Output of a DFT surrogate.

ML-r2SCAN+U run on Ba1 O18 V13 (P1) finished: bulk modulus B0 = 165 GPa
ML-r2SCAN+rVV10 with HSE06 band edges run on monolayer PdS2 on NiSi2(110) (remark: this method failed a lab check) finished: barrier height ΦBn = 0.68 eV